Machine-learning estimates, not calculations

{"compound": "Sm(0001) (P6₃/mmc) on a NdMg₂(111) (Fd3̄m) substrate", "method": "surrogate r2SCAN+rVV10", "work of separation per unit area [J m-2]": 2}
{"compound": "Pt₂Ge(112̄1) (P6̄2m) on a DyNiSb(110) (F4̄3m) substrate", "method": "surrogate r2SCAN+rVV10", "remark": "this method failed a lab check: work of separation", "work of separation per unit area [J m-2]": 2.4}
{"compound": "Pt₃Si(110) (C2/m) on a Na₂HgO₂(110) (I4/mmm) substrate", "method": "surrogate r2SCAN+rVV10", "remark": "this method failed a lab check: work of separation", "work of separation per unit area [J m-2]": 1.2}
{"compound": "Im-3m Nb(111) on F-43m BP(110)", "method": "surrogate r2SCAN+rVV10", "remark": "this method failed a lab check: work of separation", "work of separation per unit area [J m-2]": 3.1}
{"compound": "Ni₃Sn₄(201̄) (C2/m) on a ScPt₃(100) (Pm3̄m) substrate", "method": "surrogate r2SCAN+rVV10", "work of separation per unit area [J m-2]": 3.1}
{"compound": "Li(110)/InTaO₄(010) interface", "method": "surrogate r2SCAN+rVV10", "remark": "this method failed a lab check: a work of adhesion's change between two substrates", "interface separation energy [J m-2]": 2.5}
{"compound": "CoSi₂(110) (Fm3̄m) on a Ta₂C(0001) (P3̄m1) substrate", "method": "surrogate r2SCAN+rVV10", "work of separation per unit area [J m-2]": 4.9}
{"compound": "NaCl(110) (Fm3̄m) on a MgGeN₂(010) (Pna2₁) substrate", "method": "surrogate r2SCAN+rVV10", "work of separation per unit area [J m-2]": 0.7}
{"compound": "Rh₂O₃(010) (Pbcn) on a GeTe(110) (Fm3̄m) substrate", "method": "surrogate r2SCAN+rVV10", "work of separation per unit area [J m-2]": 1.3}
{"compound": "Bi(0001)/NbSi₂(0001) interface", "method": "surrogate r2SCAN+rVV10", "remark": "this method has passed no lab check, and failed one on pairs that react", "interface separation energy [J m-2]": 1.3}
{"compound": "TaS₃(101̄) (P2₁/m) on a Mo₃Ge(110) (Pm3̄n) substrate", "method": "surrogate r2SCAN+rVV10", "work of separation per unit area [J m-2]": 2.3}
{"compound": "Pm-3m ScPt3(100) on C2/c NdB3O6(10-1)", "method": "surrogate r2SCAN+rVV10", "remark": "this method failed a lab check: work of separation", "work of separation per unit area [J m-2]": 1.2}
{"compound": "P63/mmc TaS2(0001) on R3m NiS(10-11)", "method": "surrogate r2SCAN+rVV10", "work of separation per unit area [J m-2]": 0.5}
{"compound": "Ba(110)/Ti-terminated PbTiO₃(100) interface", "method": "surrogate r2SCAN+rVV10", "remark": "this method failed a lab check: a work of adhesion's change between two substrates", "interface separation energy [J m-2]": 2}
{"compound": "LiPb(101̄1) (R3̄m) on a Ta₂GaC(0001) (P6₃/mmc) substrate", "method": "surrogate r2SCAN+rVV10", "work of separation per unit area [J m-2]": 2.7}
{"compound": "P63/mmc PtSb(10-10) on P4/mbm Ta3B2(111)", "method": "surrogate r2SCAN+rVV10", "work of separation per unit area [J m-2]": 3}